Estimated by a model fitted to DFT

c-boron nitride, Cu_i-C_B associate | ML-estimated HSE06 hybrid DFT (remark: shallow levels aren't counted) | (+/2+) double donor level above the valence band: 3.2 eV
zinc-blende cadmium telluride, W_Cd-Si_Cd associate | ML-HSE06 hybrid DFT (remark: shallow levels aren't counted) | (2+/3+) triple donor level above the valence band: 0.5 eV
bixbyite In2O3 in Ia-3, C on O's site next to interstitial vanadium (V, which isn't a vacancy) | ML-predicted HSE06 hybrid DFT (remark: shallow levels aren't counted) | (7+/8+) transition level above the valence band: 0.83 eV
diamond cubic Si in Fd-3m, interstitial Co next to interstitial K | surrogate HSE06 hybrid DFT (remark: shallow levels aren't counted) | (0/+) donor level above the valence band: 1.06 eV
Si2N2O in Cmc21, Te on O's site next to a vacancy of O | estimated HSE06 hybrid DFT (remark: shallow levels aren't counted) | (+/2+) double donor level above the valence band: 1.37 eV
cubic magnesium oxide in #225, Te_O-P_O associate | surrogate HSE06 hybrid DFT (remark: shallow levels aren't counted) | (+/2+) double donor level above the valence band: 1.75 eV
2H-molybdenum disulfide in #194, Ni_i-H_i associate | estimated HSE06 hybrid DFT (remark: shallow levels aren't counted) | (-/0) acceptor level above the valence band: 1.23 eV
3C-silicon carbide, S_C-Cl_C associate | estimated HSE06 hybrid DFT (remark: shallow levels aren't counted) | (2+/3+) triple donor level above the valence band: 1.82 eV
beta-Si3N4 in P63/m, Ca on Si's site next to interstitial H | estimated HSE06 hybrid DFT (remark: shallow levels aren't counted) | (-/0) acceptor level above the valence band: 1.12 eV
α-quartz SiO2 in P3221, C on O's site next to interstitial Cr | ML-estimated HSE06 hybrid DFT (remark: shallow levels aren't counted) | (2-/-) double acceptor level above the valence band: 7.26 eV
fluorite calcium fluoride, Se_F-P_Ca associate | ML-HSE06 hybrid DFT (remark: shallow levels aren't counted) | (4-/2-) transition level above the valence band: 8.45 eV
2H-aluminum nitride, Zr_Al-O_N associate | ML-HSE06 hybrid DFT (remark: shallow levels aren't counted) | (2-/-) double acceptor level above the valence band: 5.32 eV